A fitted model's guesses for possibly hypothetical materials

ML-r2SCAN on a learned potential's paths run on Ga2O3 in P-421c, O migration by the vacancy mechanism, charge: -2, path: the easiest finished: diffusion energy barrier = 1.15 eV
an ML model of the study of adsorption in HSE06+D4 (starting from r2SCAN's structures) run on tetragonal PtTh4Te4 in No. 124, (332) facet finished: energy change on oxygen adsorption using the HSE06 hybrid functional with Grimme's D4 dispersion = -2.68 eV